ML estimates for materials that may not exist (not first-principles results)

formula, space group, system, functional, remark, transition level above valence band (+1/0) [eV]
monoclinic ordered Ga0.25Al0.75N, "Cm, monoclinic", Pb_Ga, ML-r2SCAN with HSE06 band edges, further charges may be stable, 3.63
Lu(SeO3)F, P21/m, C on O's site, ML-r2SCAN with HSE06 band edges, further charges may be stable, 2.53
monoclinic strontium iron niobate (Sr2FeNbO6), "P21/c, monoclinic", Sn_Fe, ML-DD-RSH-CAM, further charges may be stable, 4.20
orthorhombic BaGaF5 (barium gallium fluoride), "P212121, orthorhombic", F_i, ML-HSE06, further charges may be stable, 1.43
hexagonal indium(III) borate (InBO3), "P63/mmc, hexagonal", Va_O, ML-r2SCAN with HSE06 band edges, further charges may be stable, 2.72
orthorhombic Sr3AlAs3 (strontium aluminum arsenide), "Cmce, orthorhombic", Se_As, ML-r2SCAN+rVV10 with HSE06 band edges, further charges may be stable, 1.57
β-thorium(IV) silicate, -, Th_i, ML-HSE06, further charges may be stable, 5.58
monoclinic ordered In0.125Al0.875N, "Cm, monoclinic", Ni_In, ML-r2SCAN with HSE06 band edges, further charges may be stable, 0.64
RbCaVS4, P21/m, C on S's site, ML-DD-RSH-CAM, further charges may be stable, 1.88
sulvanite-type copper vanadium selenide, -, Cu_i, ML-HSE06, further charges may be stable, 0.93
tetragonal zinc(II) fluoride (ZnF2), "P42/mnm, tetragonal", O_F, ML-DD-RSH-CAM, further charges may be stable, 2.70
monoclinic Be2Y2SiO7, "C2/c, monoclinic", Y_i, ML-HSE06, further charges may be stable, 5.98
AgVO3, Cm, Cl on O's site, ML-HSE06, further charges may be stable, 1.09
tetragonal Cu2SrGeSe4, "I-42m, tetragonal", F_Se, ML-r2SCAN with HSE06 band edges, further charges may be stable, 0.55
triclinic Au3ScO6 (gold scandium oxide), "P-1, triclinic", Cl_O, ML-HSE06, further charges may be stable, 1.67
orthorhombic Sn3TiO8 (tin titanium oxide), "Immm, orthorhombic", O_i, ML-r2SCAN with HSE06 band edges, further charges may be stable, 0.91
orthorhombic strontium tin oxide (SrSnO3), "Pnma, orthorhombic", H_i, ML-r2SCAN with HSE06 band edges, further charges may be stable, 3.53
orthorhombic C4H4Mo2N2O6, "Pbca, orthorhombic", Se_N, ML-HSE06, further charges may be stable, 1.75
indium orthovanadate-III, -, Mo_V, ML-HSE06, further charges may be stable, 3.91
RaMoO4, I41/a, interstitial O, ML-r2SCAN with HSE06 band edges, further charges may be stable, 1.15
tetragonal ZnAg2SiTe4, "I-4, tetragonal", P_Si, ML-HSE06, further charges may be stable, 0.76
monoclinic Rb2SbB3O8, "P21/c, monoclinic", Be_B, ML-HSE06, further charges may be stable, 0.73
monoclinic Zn8Nb7Ta8PO48, "C2/c, monoclinic", O_i, ML-HSE06, further charges may be stable, 1.38
orthorhombic germanium(II) selenide (GeSe), "Pnma, orthorhombic", Sb_Ge, ML-DD-RSH-CAM, further charges may be stable, 1.27
cubic Ge3As4, "P-43m, cubic", Nb_Ge, ML-HSE06, further charges may be stable, 0.10
monoclinic silver(I) sulfite (Ag2SO3), "P21/c, monoclinic", Cd_Ag, ML-HSE06, further charges may be stable, 2.39
chalcopyrite-type BeSiP2, -, Si_P, ML-DD-RSH-CAM, further charges may be stable, 0.20
ZnMoTeO6, P21212, Al on Zn's site, ML-DD-RSH-CAM, further charges may be stable, 3.97
orthorhombic NiZnO2 (nickel zinc oxide), "Pna21, orthorhombic", O_i, ML-HSE06, further charges may be stable, 0.42
monoclinic SrTaCu2As3 (strontium tantalum copper arsenide), "C2, monoclinic", Va_As, ML-HSE06, further charges may be stable, 0.69
trigonal ordered Mg0.5Zn0.5Se, "P3m1, trigonal", Zn_Se, ML-r2SCAN+rVV10 with HSE06 band edges, further charges may be stable, 1.84
tetragonal calcium molybdenum oxide (CaMoO4), "I41/a, tetragonal", Tm_Ca, ML-r2SCAN with HSE06 band edges, further charges may be stable; 4f levels left out, 4.02